Estimates, from a fitted model

For each compound: ML-estimated static permittivity; ML-estimated high-frequency dielectric constant
Y<sub>2</sub>GeO<sub>4</sub>S: 13 4.28
RhF<sub>6</sub>: 5.9 4.32
K<sub>2</sub>C<sub>6</sub>O<sub>13</sub>: 4.6 2.35
CuI<sub>2</sub>: 7.9 6.9
Ir<sub>2</sub>ZnSr<sub>2</sub>O<sub>7</sub>: 16 8.5
rhombohedral HoTi<sub>2</sub>LiO<sub>6</sub> (No. 161): 37 4.79
Ca2LaSbO6: 18 3.75
CdTe0.2S0.8: 9 5.7
RhBr<sub>3</sub>: 6.4 6.1
Mo<sub>2</sub>O<sub>7</sub>Sc<sub>2</sub>: 26 6.4
BrLu5O10: 16 3.97
CuGeI<sub>2</sub>Cl<sub>2</sub>: 7.2 4.88
In<sub>2</sub>TaGdGe<sub>3</sub>O<sub>13</sub>: 15 3.84
TiAlNbO<sub>6</sub>: 26 4.90
Al<sub>1.59</sub>Ni<sub>1.41</sub>O<sub>4</sub>: 9 3.56
Ge<sub>4</sub>Se<sub>3</sub>S<sub>4</sub>: 8 5.9
Cu1 O13 Si2 Sm4 Sr2: 14 3.64
MgBa<sub>2</sub>Ge<sub>8</sub>Sb<sub>4</sub>O<sub>25</sub>: 10 3.45
tetragonal VAlTiO<sub>6</sub> (No. 136): 31 5.4
Sc2Ge2Ni2O9: 10 3.73
CuEuCl<sub>5</sub>: 7.2 4.16
NaBe4Y3O9: 14 3.28
orthorhombic TaBa<sub>2</sub>NO<sub>3</sub> (No. 63): 40 5.4
Hf3TiO8: 26 4.71
Na<sub>0.97</sub>Rb<sub>0.03</sub>F: 5.2 1.73
Yb3SnF11: 11 2.56
MoLiRbO<sub>4</sub>: 5.9 2.68
cubic Mg<sub>3</sub>CaSi<sub>4</sub>O<sub>12</sub> (No. 204): 8 2.67
Zn<sub>4.7</sub>AlSn<sub>0.3</sub>O<sub>7</sub>: 9 3.45
Dy0.22Al0.78N: 13 4.72
rhombohedral YbCsTe<sub>3</sub>O<sub>8</sub> (No. 148): 14 3.67
Ba0.97Mg0.03Br2: 9 3.28